# ML estimates (not first-principles results)

Within ML-r²SCAN, a FeNi3Si4(100) slab (P21/m, No. 11) is found to have a fluorine adsorption energy calculated with the r²SCAN functional of -1.46 eV.
Within ML-r2SCAN+rVV10, N10Sr5Ti4W (P-42m, No. 111) is found to have a shear modulus of 48.9 GPa.
Within ML-r²SCAN, a F6FeTl(10-14) slab (R-3, No. 148) is found to have an ionization potential of 9.13 eV.
A neutral V_C center in AuCSr3 (Pnma, No. 62) (in the carbon-rich limit) was studied in ML-r²SCAN, where its E_f equals 0.59 eV.